Estimates for ideal, clean interfaces

{"formula": "film of bcc Ta (100) on orthorhombic ZrPtGe (001)", "xc": "ML-r²SCAN+rVV10", "work of separation (WoS) [J/m2]": 4.25}
{"formula": "Cd (0001) bonded to Ti-terminated CaTiO3 (010)", "xc": "ML-r²SCAN+rVV10", "remark": "this method failed a lab check: a work of adhesion's change between two substrates", "interfacial cleavage energy [J/m2]": 0.59}
{"formula": "P63/mmc NiSb(0001) on Pm-3m MgAu(111)", "xc": "ML-r²SCAN+rVV10", "work of separation (WoS) [J/m2]": 2.44}
{"formula": "Cu3Au (111) bonded to YSi (111)", "xc": "ML-r²SCAN+rVV10", "remark": "this method has passed no lab check, and failed one on pairs that react", "interfacial cleavage energy [J/m2]": 2.34}
{"formula": "film of Td-WTe2 (001) on fcc Ag (100)", "xc": "ML-r²SCAN+rVV10", "work of separation (WoS) [J/m2]": 0.85}
{"formula": "film of orthorhombic Nb2B3 (010) on orthorhombic SrGd2O4 (100)", "xc": "ML-r²SCAN+rVV10", "remark": "this method failed a lab check: work of separation", "work of separation (WoS) [J/m2]": 1.48}
{"formula": "film of cubic TbHg (100) on tetragonal Mo2B (101)", "xc": "ML-r²SCAN+rVV10", "work of separation (WoS) [J/m2]": 3.76}
{"formula": "P4/mcc TaTe4(100) on Im-3m Nb(100)", "xc": "ML-r²SCAN+rVV10", "work of separation (WoS) [J/m2]": 2.86}
{"formula": "I4/mcm Ni2B(101) on Fm-3m Fe3Al(100)", "xc": "ML-r²SCAN+rVV10", "work of separation (WoS) [J/m2]": 4.44}
{"formula": "Pt3Sn (111) bonded to CaWO4 (112)", "xc": "ML-r²SCAN+rVV10", "remark": "this method failed a lab check: a work of adhesion's change between two substrates", "interfacial cleavage energy [J/m2]": 0.66}
{"formula": "film of TaN (10-10) (P-6m2) on rhombohedral MgPSe3 (0001)", "xc": "ML-r²SCAN+rVV10", "remark": "this method failed a lab check: work of separation", "work of separation (WoS) [J/m2]": 0.3}
{"formula": "Cmcm HfGe2(010) on Pm-3m MgAu(100)", "xc": "ML-r²SCAN+rVV10", "work of separation (WoS) [J/m2]": 2.28}
{"formula": "film of hexagonal WC (10-10) on rock-salt GdSb (100)", "xc": "ML-r²SCAN+rVV10", "work of separation (WoS) [J/m2]": 2.46}
{"formula": "film of C15 HfMo2 (100) on monoclinic ZrTe3 (001)", "xc": "ML-r²SCAN+rVV10", "work of separation (WoS) [J/m2]": 2.34}
{"formula": "film of tetragonal CoPt (001) on chalcopyrite CuAlTe2 (103)", "xc": "ML-r²SCAN+rVV10", "remark": "this method failed a lab check: work of separation", "work of separation (WoS) [J/m2]": 2.47}
{"formula": "Pnma Ni2Si(100) on I4/mcm Co2B(211)", "xc": "ML-r²SCAN+rVV10", "work of separation (WoS) [J/m2]": 4.71}
{"formula": "film of tetragonal CuAl2 (110) on orthorhombic Ru5Si3 (100)", "xc": "ML-r²SCAN+rVV10", "work of separation (WoS) [J/m2]": 4.25}
{"formula": "film of hexagonal NbB2 (10-11) on rhombohedral Bi4Te3 (10-14)", "xc": "ML-r²SCAN+rVV10", "remark": "this method failed a lab check: work of separation", "work of separation (WoS) [J/m2]": 1.19}
{"formula": "film of TaN (10-10) (P-6m2) on bcc K (100)", "xc": "ML-r²SCAN+rVV10", "work of separation (WoS) [J/m2]": 1.08}
{"formula": "film of trigonal Co2AlSi2 (11-20) on monoclinic Ga2O3 (100)", "xc": "ML-r²SCAN+rVV10", "remark": "this method failed a lab check: work of separation", "work of separation (WoS) [J/m2]": 0.63}
{"formula": "Mg (0001) bonded to Nb2C (01−11)", "xc": "ML-r²SCAN+rVV10", "remark": "this method has passed no lab check, and failed one on pairs that react", "interfacial cleavage energy [J/m2]": 2.51}
{"formula": "Fe(110) on ZrO2(100) (polar orthorhombic hafnia structure)", "xc": "ML-r²SCAN+rVV10", "remark": "this method failed a lab check: a work of adhesion's change between two substrates", "interfacial cleavage energy [J/m2]": 1.85}
{"formula": "film of tetragonal LuPO4 (100) on fluorite ThO2 (111)", "xc": "ML-r²SCAN+rVV10", "work of separation (WoS) [J/m2]": 0.96}
{"formula": "Tl(0001) on Si-ended Mo3Si(110) (A15 structure)", "xc": "ML-r²SCAN+rVV10", "remark": "this method has passed no lab check, and failed one on pairs that react", "interfacial cleavage energy [J/m2]": 1.32}
{"formula": "Sr (111) bonded to Pt-terminated PtCoO2 (0001)", "xc": "ML-r²SCAN+rVV10", "remark": "this method has passed no lab check, and failed one on pairs that react", "interfacial cleavage energy [J/m2]": 3.65}
{"formula": "film of ZrSi2-type HfGe2 (010) on cubic RuAl (100)", "xc": "ML-r²SCAN+rVV10", "work of separation (WoS) [J/m2]": 4.82}
{"formula": "film of fcc Pt (100) on orthorhombic Cs2Se3 (110)", "xc": "ML-r²SCAN+rVV10", "remark": "this method failed a lab check: work of separation", "work of separation (WoS) [J/m2]": 1.39}
{"formula": "Ni (111) bonded to LiCl (110)", "xc": "ML-r²SCAN+rVV10", "remark": "this method failed a lab check: a work of adhesion's change between two substrates", "interfacial cleavage energy [J/m2]": 0.66}
{"formula": "Sc (0001) bonded to Sr-terminated SrVO3 (001)", "xc": "ML-r²SCAN+rVV10", "remark": "this method has passed no lab check, and failed one on pairs that react", "interfacial cleavage energy [J/m2]": 1.98}
{"formula": "F-43m DyNiSb(100) on P42/mnm ZnF2(101)", "xc": "ML-r²SCAN+rVV10", "work of separation (WoS) [J/m2]": 1.72}
{"formula": "film of tetragonal Pd4Se (100) on tetragonal CoSn2 (110)", "xc": "ML-r²SCAN+rVV10", "work of separation (WoS) [J/m2]": 3.07}
{"formula": "film of Cu3Au-type PaIr3 (100) on hexagonal SrAg5 (0001)", "xc": "ML-r²SCAN+rVV10", "work of separation (WoS) [J/m2]": 3.14}